# A fitted model's guesses for known or invented materials (not calculations)

Within ML-r2SCAN + SOC, RbYS2O8 (P-3) is found to have a hole-band spin splitting of 0.0 meV.